formula, space group, case, method, remark, result
tetragonal Cr₂Nb₂₁Te₂₁O₃₄, P4/mmm, -, ML-r²SCAN, -, shear modulus 34.9 GPa
amorphous SiO₂/HfO₂ gate stack with 75% W–25% Pm oxide dipole layer, -, -, ML-r²SCAN, a learned potential made the glass; this method failed a lab check; the HfO2 is largely crystalline, threshold shift -0.279 V
Ru3Zn3P2, P21, (101) surface, ML-r²SCAN, -, surface energy 1.50 J/m2
"crystalline MoAlN₂ gate electrode on amorphous Al₂O₃, interfacial oxygen 2 nm⁻²", -, -, ML-r²SCAN, a learned potential made the glass; this method failed a lab check, effective work function 4.09 eV
monoclinic VZr₃Cs₇Se₁₁, P2₁/c, -, ML-r2SCAN+rVV10, -, hole mass 21.7 m_e
orthorhombic BiK₉P₄S₁₆, P2₁2₁2, -, ML-r2SCAN and r2SCAN+rVV10, -, static permittivity 8.1
cubic Ru₇La₄As₆, Im3̄m, -, ML-r²SCAN, -, bulk modulus 138 GPa
monoclinic MoCaB₃, P2₁/m, -, ML-r²SCAN, -, bulk modulus 171 GPa